## GeSiTeSe glass (atomic ratio Ge:Si:Te:Se = 4:15:16:65)
ML-r2SCAN+rVV10 results
remark: a learned potential made the glass
formation energy: -0.2 eV atom⁻¹

## Ba3 S5 Sn1 [P4/mmm, No. 123]
ML-DD-RSH-CAM with spin-orbit coupling results
estimated bandgap energy: 3.1 eV